Within ML-r²SCAN+rVV10 with HSE06 band edges, Pnnm OsP2(010) on Fm-3m KF(100) is found to have a valence offset (film less substrate) of 1.91 eV.
Within ML-r²SCAN+rVV10 with HSE06 band edges, Pna21 ZnGeN2(100) on I-42d AgGaS2(101) is found to have a valence offset (film less substrate) of -0.59 eV.